Machine-learning estimates, not calculations

ML-predicted r2SCAN+rVV10 predicts that a Co$_{2}$B (101) (I4/mcm)/NbGe$_{2}$ (10-10) (P6$_{2}$22) stack has a work of separation (WoS) of 3.85 J m⁻².